a-SiAlYTiOx (Si:Al:Y:Ti = 41:24:19:16) | ML-r²SCAN with HSE06's shift (remark: a learned potential made the glass; this method failed a lab check) | predicted optical band gap E_g from the Tauc plot: 4.6 eV
BaYAgSe3 [P21/m] | ML-r²SCAN+rVV10 | m_h*: 0.8 m_0